Fm-3m BaTe (100) covered by C2/c Y2SiO5 (10-1) by ML-r2SCAN+rVV10 with HSE06 band edges → conduction offset (film less substrate) 1.46 eV
Cr4NiZnGa2 [R-3m, rhombohedral] by ML-r2SCAN → interband ε2 (1 eV) 22.0
Rb3VReSbO10 [P2_12_12_1, orthorhombic] by ML-r2SCAN → largest longitudinal g 52 mV m/N
Ba6BiTe2I3 [C2/m, monoclinic] by ML-r2SCAN+rVV10 → resistivity times mean free path along best axis 31.5 ×10⁻¹⁶ Ω m²